Rough figures, taken from calculations and perturbed at random

4H-SiC in P63mc, Al substituting for Si in the first coordination shell of the Cl_C substitutional defect by approximate HSE06 => E(+1/0) − E_VBM 2.27 eV